# ML estimates for possibly hypothetical materials (not simulated directly)

crystal  space group  theory  remark  result
a-Al₂O₃–Ba₃Ni interface  -  ML-DFT (r2SCAN)  a learned potential made the glass  unrelaxed W_sep 2.21 J/m^2
monoclinic dipotassium magnesium dicarbonate (K₂Mg(CO₃)₂)  Cc  ML-DFT (r2SCAN)  -  optical dielectric constant 2.37